# ML estimates for known or invented materials (not calculations)

Pd₄AlSi (space group Pnma) by ML-r2SCAN meta-GGA → plasma frequency 4.4 eV
LaRhCuP₂ (space group P4/nmm) by ML-r2SCAN meta-GGA → plasma frequency 3.6 eV
ScIn₇Pd₄Au₁₂ (space group C2/m) by ML-r2SCAN meta-GGA → plasma frequency 5.1 eV
BaIn₆Sn₂ (space group P4/mmm) by ML-r2SCAN meta-GGA → plasma frequency 5.3 eV
Ge6RhBi2 (space group C2/m) by ML-r2SCAN+rVV10 → plasma frequency 3.4 eV
CsRbMn₂Se₄ (space group P1) by ML-r2SCAN+rVV10 → plasma frequency 0.8 eV
CaSbSe₂F (space group P4/nmm) by ML-r2SCAN+rVV10 → plasma frequency 2.9 eV
Cr₂MnFe₃ (space group P6₃/mmc) by ML-r2SCAN meta-GGA → plasma frequency 2.5 eV
MgPd₅Zn₆ (space group Immm) by ML-r2SCAN meta-GGA → plasma frequency 6.5 eV
Ti2Zn2BAl (space group P-6m2) by ML-r2SCAN meta-GGA → plasma frequency 3.5 eV
ScZnGa (space group P6̄m2) by ML-r2SCAN meta-GGA → plasma frequency 4.5 eV
Ba₃Pd₇Ga₂ (space group R3̄m) by ML-r2SCAN meta-GGA → plasma frequency 2.9 eV
Sr₂InGe₃ (space group Cm) by ML-r2SCAN meta-GGA → plasma frequency 3.3 eV
CdScFe (space group R3̄m) by ML-r2SCAN+rVV10 → plasma frequency 3.3 eV
PmNiSi₂ (space group Cmcm) by ML-r2SCAN meta-GGA → plasma frequency 4.6 eV
WPdAu₄ (space group Pmmm) by ML-r2SCAN meta-GGA → plasma frequency 5.7 eV